Properties predicted by machine learning for possibly hypothetical materials

Calculations on O_i in trigonal EuGeRuO6 (No. 149) (growth conditions most conducive to defect formation) with ML-r2SCAN with HSE06 band edges (remark: further charges may be stable) yield a formation energy with Fermi level in mid gap of 2.67 eV. With ML-r2SCAN with HSE06 band edges, we obtain for Zr on Nb's site in Cu3NbSe2S2 (Cmm2) (in the growth that favours it most) (remark: further charges may be stable) a formation energy with Fermi level in mid gap of 0.51 eV. With ML-r2SCAN with HSE06 band edges, we obtain for F_S in monoclinic Zn3Se2S (No. 9) (growth conditions most conducive to defect formation) (remark: further charges may be stable) a formation energy with Fermi level in mid gap of 1.02 eV. Calculations on Al_Mg in trigonal Mg2Ga2Te2S3 (No. 164) with an ML model of the study of a defect (r2SCAN+rVV10, against HSE06's band edges, with one trapped carrier's self-interaction removed) (remark: further charges may be stable) yield a defect's formation energy in mid-gap, under the growth that favours it of 0.26 eV. Calculations on V_Se in monoclinic Li2HgSnSe4 (No. 7) (growth conditions most conducive to defect formation) with ML-r2SCAN+rVV10 with HSE06 band edges (remark: further charges may be stable) yield a formation energy with Fermi level in mid gap of 1.36 eV. Calculations on K_Ag in monoclinic LiAg2SbSeS3 (No. 7) (growth conditions most conducive to defect formation) with ML-r2SCAN with HSE06 band edges (remark: further charges may be stable) yield a formation energy with Fermi level in mid gap of 0.90 eV. With ML-r2SCAN with HSE06 band edges, we obtain for S vacancy in Mg2OS (I-42d) (in the growth that favours it most) (remark: further charges may be stable) a formation energy with Fermi level in mid gap of 0.76 eV. Calculations on N_S in tetragonal Cu2BeSiS4 (No. 121) (growth conditions most conducive to defect formation) with ML-r2SCAN with HSE06 band edges (remark: further charges may be stable) yield a formation energy with Fermi level in mid gap of 1.49 eV. Calculations on Ti_Hf in trigonal HfSe2 (No. 164) (growth conditions most conducive to defect formation) with ML-r2SCAN+rVV10 with HSE06 band edges (remark: further charges may be stable) yield a formation energy with Fermi level in mid gap of 0.29 eV. Calculations on Y vacancy in K3Y3NpSe8 (R-3m) (in the growth that favours it most) with ML-r2SCAN+rVV10 with HSE06 band edges (remark: further charges may be stable) yield a formation energy with Fermi level in mid gap of 2.26 eV. With ML-r2SCAN with HSE06 band edges, we obtain for Zr on O's site in W2O3(PO4)2 (Pnma) (in the growth that favours it most) (remark: further charges may be stable) a formation energy with Fermi level in mid gap of 1.38 eV. Calculations on interstitial Na in Sr3Ga4O9 (P-1) with an ML model of the study of a defect (r2SCAN, against HSE06's band edges) (remark: further charges may be stable) yield a defect's formation energy in mid-gap, under the growth that favours it of -0.55 eV. Calculations on Sn on Hf's site in HfMg6Sn3Ge (R3) (in the growth that favours it most) with ML-r2SCAN with HSE06 band edges (remark: further charges may be stable) yield a formation energy with Fermi level in mid gap of 1.26 eV. Calculations on Se on Cl's site in Pb2TeCl2 (Pnma) (in the growth that favours it most) with ML-r2SCAN+rVV10 with HSE06 band edges (remark: further charges may be stable) yield a formation energy with Fermi level in mid gap of 0.06 eV. With ML-r2SCAN with HSE06 band edges, we obtain for Al on Bi's site in ScNiBi (F-43m) (in the growth that favours it most) (remark: further charges may be stable) a formation energy with Fermi level in mid gap of 0.85 eV. Calculations on Zn_Cu in tetragonal Cu3PSe4 (No. 121) (growth conditions most conducive to defect formation) with ML-r2SCAN with HSE06 band edges (remark: further charges may be stable) yield a formation energy with Fermi level in mid gap of 0.75 eV. With ML-r2SCAN with HSE06 band edges, we obtain for As on O's site in BiTeO4 (C2) (in the growth that favours it most) (remark: further charges may be stable) a formation energy with Fermi level in mid gap of 4.89 eV. With ML-r2SCAN with HSE06 band edges, we obtain for Zn on K's site in orthorhombic KCaF3 (Pnma) (in the growth that favours it most) (remark: further charges may be stable) a formation energy with Fermi level in mid gap of 0.60 eV. Calculations on vanadium incorporated on the Ge sublattice in orthorhombic Ag2GeS3 (No. 36) (growth conditions most conducive to defect formation) with ML-r2SCAN with HSE06 band edges (remark: further charges may be stable) yield a formation energy with Fermi level in mid gap of 0.35 eV. With ML-r2SCAN+rVV10 with HSE06 band edges, we obtain for Sb_Se in monoclinic InSe (No. 12) (growth conditions most conducive to defect formation) (remark: further charges may be stable) a formation energy with Fermi level in mid gap of 0.86 eV. With ML-r2SCAN+rVV10 with HSE06 band edges, we obtain for Zn vacancy in Zn3ZrS5 (Pmc21) (in the growth that favours it most) (remark: further charges may be stable) a formation energy with Fermi level in mid gap of 1.05 eV. Calculations on H_i in monoclinic LuNbO4 (No. 15) with an ML model of the study of a defect (r2SCAN, against HSE06's band edges) (remark: further charges may be stable) yield a defect's formation energy in mid-gap, under the growth that favours it of 0.77 eV. With an ML model of the study of a defect (r2SCAN, against HSE06's band edges), we obtain for Ir on Si's site in Mg2Si2As3P (C2) (remark: further charges may be stable) a defect's formation energy in mid-gap, under the growth that favours it of 3.27 eV. Calculations on Ga_Zn in tetragonal LiZn2GaSe4 (No. 121) (growth conditions most conducive to defect formation) with ML-r2SCAN with HSE06 band edges (remark: further charges may be stable) yield a formation energy with Fermi level in mid gap of -0.13 eV. With ML-r2SCAN with HSE06 band edges, we obtain for V_Pt in tetragonal SrPt2S3 (No. 92) (growth conditions most conducive to defect formation) (remark: further charges may be stable) a formation energy with Fermi level in mid gap of 0.89 eV. With ML-r2SCAN+rVV10 with HSE06 band edges, we obtain for C_Sb in orthorhombic KGaBiSb3 (No. 62) (growth conditions most conducive to defect formation) (remark: further charges may be stable) a formation energy with Fermi level in mid gap of 3.06 eV. With an ML model of the study of a defect (r2SCAN+rVV10, against HSE06's band edges), we obtain for Ta_i in orthorhombic Bi2S3 (No. 62) (remark: further charges may be stable) a defect's formation energy in mid-gap, under the growth that favours it of 0.16 eV. With ML-r2SCAN with HSE06 band edges, we obtain for Mg on Lu's site in LuY3O6 (C2) (in the growth that favours it most) (remark: further charges may be stable) a formation energy with Fermi level in mid gap of 0.43 eV. With ML-r2SCAN with HSE06 band edges, we obtain for V_O in orthorhombic BaTeO3 (No. 62) (growth conditions most conducive to defect formation) (remark: further charges may be stable) a formation energy with Fermi level in mid gap of 1.10 eV. With an ML model of the study of a defect (r2SCAN+rVV10, against HSE06's band edges), we obtain for H_i in monoclinic Ag2CdSnTe3S (No. 8) (remark: further charges may be stable) a defect's formation energy in mid-gap, under the growth that favours it of 1.34 eV. With ML-r2SCAN+rVV10 with HSE06 band edges, we obtain for Si vacancy in Ag2MgSiTeSe3 (Cm) (in the growth that favours it most) (remark: further charges may be stable) a formation energy with Fermi level in mid gap of 2.20 eV. With ML-r2SCAN with HSE06 band edges, we obtain for Zn_Sc in orthorhombic Sc2SnSe5 (No. 55) (growth conditions most conducive to defect formation) (remark: further charges may be stable) a formation energy with Fermi level in mid gap of 0.92 eV.